These calculated values have been blurred a little, so none is exact.

Property: (0/-4) transition level above the valence band; system: Ca on La's site next to a vacancy of Al in rhombohedral LaAlO3 (R-3c) (remark: the host may rearrange around Ca_La–v_Al(0)); approximate PBE0 value: about 2.03 eV.
Evaluating the Schottky barrier to the valence band for monolayer ZrS2 on PtTe (remark: this method failed a lab check: a barrier's change between two contacts, against spectra) with approximate r²SCAN+rVV10 with HSE06 band edges gives about 1.63 eV.
Approximate r²SCAN (VASP, on a learned potential's structure, cutoff ev: 450, grain ang: 14, mesh ang: 32, relaxed ang: 9, semicore: True) | the O-doped Mo Σ3(112) grain boundary (interstitial site 2, 3-fold supercell) | energy of segregation per defect | -2.00 eV
Modelling In for Si in plane 4 (site 2, with 4 Si as neighbours) at a contact of amorphous Ti0.50Si0.50 on Si, sample 3 with approximate HSE06+SOC, one finds that the Φ_Bn shift is 0.71 eV.
With exchange and correlation described by approximate r²SCAN, the E_bind for (C_Si–P_Si)^+1 formed from C_Si^0 + P_Si^+1 (positive = bound) for C on Si's site next to P on Si's site in diamond cubic Si (Fd-3m) is about -0.76 eV.
The value we adopt for the approximate r²SCAN (Ansatz, on VASP's structure) Φ_Bn shift of P at film void site 2 (neighbors Ti ×3, Si ×5) in a-Ti0.50Si0.50/Si contact stack sample #23 is about 0.13 eV.
Going by approximate r²SCAN+rVV10, the work per unit area to separate the interface into two free surfaces for ThOTe(001) deposited on InP(100) should be 0.8 J/m^2.
For the metastable (+4/+3) transition level above the valence band of Ti on Hf's site next to interstitial N in monoclinic HfO2 (P21/c) (remark: Ti_Hf–N_i can rearrange into a lower defect), approximate HSE06 yields about 0.1 eV.
The conduction band discontinuity ΔE_c (positive if higher in GaAs0.75Sb0.25) that approximate HSE06+SOC assigns to the interface of InxAl1−xAs (x = 0.0625) with GaAs1−xSbx (x = 0.25) on a (110) In0.0625Al0.9375As substrate is about 0.15 eV.
Q: What is the approximate HSE06 ΔE_seg (Al0.25Ga0.75N bulk → interface) for Cl as an interstitial at the interface of Al0.25Ga0.75N on GaN(0001) (2.85×10¹⁴ per cm²) (remark: a nearly equal site gives another shift)? A: about -0.07 eV.
Result for PdSi on top of Si(110), with Be segregation (remark: this method failed its lab check), approximate r²SCAN with HSE06 band edges level, Schottky barrier to the conduction band: 0.64 eV.
